| Formula | Space group | Functional | Compression modulus [GPa] |
|---|---|---|---|
| SrPd₅As₂ | Immm | ML-r²SCAN | 114 |
| ThOs₇W₁₄N₈ | P6̄m2 | ML-r²SCAN | 358 |
| Ba3Ga8B3Ru6W6 | P-3m1 | ML-r²SCAN | 97 |
| Hf₁₅Ti₃B₂N₂₅ | R3̄m | ML-r²SCAN | 227 |
| MnCr₂VO₆ | P1 | ML-r2SCAN+U | 203 |
| DyHS | P4/nmm | ML-GGA-PBEsol | 101 |
| FeFIrO₆ | P3̄1c | ML-r2SCAN+U | 122 |
| Y₃Ni₄Si₂ | C2/m | ML-r²SCAN | 111 |